formula & functional & remark & result \\
\hline
amorphous 69.1SiO$_2$·27.8MgO·3.1Al$_2$O$_3$ & ML-r2SCAN & a learned potential made the glass & estimated gap with tail states 4.42 eV \\
amorphous S7Ga93 & ML-HSE06 & a learned potential made the glass & estimated gap without tail states 2.03 eV \\
amorphous 84SiO$_2$·16WO$_3$ & ML-r2SCAN & a learned potential made the glass & estimated gap with tail states 3.86 eV \\
a-Ge$_{21}$Si$_8$As$_{11}$Se$_{18}$S$_{42}$ & ML-HSE06 & a learned potential made the glass & estimated gap without tail states 2.61 eV \\
amorphous 80.2Ta$_2$O$_5$·19.8TiO$_2$ & ML-HSE06 & a learned potential made the glass & estimated gap with tail states 4.38 eV \\
amorphous Sr56Si33Ti11 oxynitride with 22% N & ML-HSE06 & a learned potential made the glass & estimated gap with tail states 3.73 eV \\
a-Ge$_{17}$Sb$_{27}$Te$_{26}$Se$_{30}$ & ML-HSE06 & a learned potential made the glass & estimated gap without tail states 1.51 eV \\
amorphous Si73Ta17Al10 oxynitride with 24% N & ML-HSE06 & a learned potential made the glass & estimated gap with tail states 3.63 eV \\
amorphous 96SiO$_2$·4ZrO$_2$ & ML-r2SCAN & a learned potential made the glass & estimated gap with tail states 5.01 eV \\
amorphous 57Al$_2$O$_3$·37La$_2$O$_3$·6Ta$_2$O$_5$ & ML-HSE06 & a learned potential made the glass & estimated gap with tail states 5.28 eV \\
amorphous Sc38Si35Y27 oxynitride with 27% N & ML-HSE06 & a learned potential made the glass & estimated gap with tail states 4.18 eV \\
a-Ga$_{12}$Te$_{30}$Se$_{58}$ & ML-r2SCAN+D3 & a learned potential made the glass & estimated gap without tail states 1.11 eV \\
a-Ge$_{36}$Sb$_9$Te$_{11}$Se$_{44}$ & ML-r2SCAN+D3 & a learned potential made the glass & estimated gap without tail states 1.36 eV \\
a-Ge$_{39}$Si$_{23}$Se$_{12}$S$_{26}$ & ML-r2SCAN+D3 & a learned potential made the glass & estimated gap without tail states 1.48 eV \\
amorphous Si96Ta4 oxynitride with 15% N & ML-r2SCAN & a learned potential made the glass & estimated gap with tail states 3.25 eV \\
a-As$_{49}$Te$_{21}$Se$_{13}$S$_{17}$ & ML-HSE06 & a learned potential made the glass & estimated gap without tail states 1.81 eV \\
amorphous 41.9SrO·41.9SiO$_2$·16.3Al$_2$O$_3$ & ML-r2SCAN & a learned potential made the glass & estimated gap with tail states 4.23 eV \\
amorphous 33.6Ta$_2$O$_5$·43.8SiO$_2$·11.7Al$_2$O$_3$·10.9Y$_2$O$_3$ & ML-r2SCAN & a learned potential made the glass & estimated gap with tail states 3.91 eV \\
a-Y$_{0.51}$Si$_{0.49}$O$_{1.122}$N$_{0.415}$ & ML-r2SCAN & a learned potential made the glass & estimated gap with tail states 3.55 eV \\
amorphous 32.6Ta$_2$O$_5$·45SiO$_2$·22.5Al$_2$O$_3$ & ML-HSE06 & a learned potential made the glass & estimated gap with tail states 4.87 eV \\
a-Ge$_{28}$As$_{11}$Te$_{61}$ & ML-r2SCAN+D3 & a learned potential made the glass & estimated gap without tail states 0.95 eV \\
amorphous La58Sb34Ta8 oxynitride with 20% N & ML-HSE06 & a learned potential made the glass & estimated gap with tail states 3.53 eV \\
a-Si$_{0.78}$Sc$_{0.13}$Sr$_{0.09}$O$_{1.459}$N$_{0.257}$ & ML-HSE06 & a learned potential made the glass & estimated gap with tail states 4.72 eV \\
a-As$_{31}$S$_{69}$ & ML-r2SCAN+D3 & a learned potential made the glass & estimated gap without tail states 2.14 eV \\